Estimates, from a fitted model

Columns: ML-estimated ionization potential [electron-volts]; ML-estimated linear expansion coefficient [10⁻⁶/K]
GeO (germanous oxide): 5.73 15.5
ZrS1.77Se0.23 (space group No. 164): 6.78 12.9